Li2CeCaCl8 in P2/m was studied in ML-r²SCAN+U+rVV10 shifted to the HSE06 gap, where its optical absorption edge at 1 μm⁻¹ (direct transitions only) equals 2.8 eV.